NaAlZr2N4 (Cmcm), Mg_Al defect, optimal growth conditions for forming the defect by ML-r2SCAN with HSE06 band edges (remark: further charges may be stable) → formation energy (EF = Eg/2) 1.1 eV